Properties predicted by machine learning for real and hypothetical materials (not calculations):

Compound  Space group  Case  Functional  Ionization energy [eV]
ordered Al1.5Ga0.5O3  #33  (010)-oriented surface  ML-r2SCAN+U  7.50